These calculated values have been blurred a little, so none is exact.

The binding energy (positive if they attract) (between neutral defects) obtained with approximate HSE06 hybrid DFT for C on Si's site next to interstitial O in β-Si3N4 (P63/m) (remark: C_Si–O_i(0) can rearrange into a lower defect; C_Si–O_i can rearrange into a lower defect) is about 1.65 eV.
Using approximate HSE06 with spin–orbit coupling, we find that the electron barrier from the first layer into the second for the Al0.625Ga0.375As0.8125P0.1875–AlGaAs (37.5% Al) heterointerface, strained to GaAs (110) is about 0.2 eV.
System: PtSeTe/SnS bilayer (remark: this method failed a lab check: barrier for holes); functional: approximate r²SCAN+rVV10 with HSE06 band edges; hole barrier from the lower sheet into the upper: 0.06 eV.
For the free energy of segregation to grain boundaries for Os in Cu at 550 K, the approximate r2SCAN meta-GGA value is -0.11 eV.
For reference, the approximate r2SCAN meta-GGA lowest energy found relative to the nearest pair (charge -4, 4.09 Å apart) for the Mg(Hf)–C(O) complex in ordered Hf0.5Zr0.5O2 (Pc, ordered mixed crystal) is about -0.9 eV.
The predicted hole barrier from the first layer into the second for the AlAsP (25% P)–Zn0.0625Mg0.9375S0.5Se0.5 heterointerface, strained to In0.0625Al0.9375As (110), using approximate HSE06 with spin–orbit coupling, is about 1.61 eV.
Within the approximate r2SCAN meta-GGA approximation, the unrelaxed work of separation for W3Ni deposited on a-ZrO2 (remark: a learned potential made the glass) takes the value 3.3 J/m².
As for the H(i)–V(O) complex in magnesium oxide (MgO) (remark: the atom fills the vacancy), the binding energy (positive if they attract) (between neutral defects) with approximate HSE06 hybrid DFT comes out at about 2.55 eV.
The approximate HSE06 hybrid DFT result for the transition level below conduction band (0/-1) of Ca(Al) in aluminum nitride (AlN) is about 4.28 eV.
This section concerns the Si(La)–Hf(La) complex in A-lanthana, whose binding energy (positive if they attract) (Hf_La(+1) + Si_La(+1) → Hf_La–Si_La(+2)) in approximate PBE0 is about 0.12 eV.
Approximate HSE06 hybrid DFT segregation energy (from the interior of Si) for Na as an interstitial at the interface of Si0.5Ge0.5 on Si(001) (1.69×10¹⁴ per cm²) (remark: the alloy is an ordered stand-in): -0.29 eV.
Going by approximate r²SCAN+rVV10 with HSE06 band edges, the conduction offset (film less substrate) for the SrTe(100)/ZnSiAs2(110) interface should be about 0.27 eV.
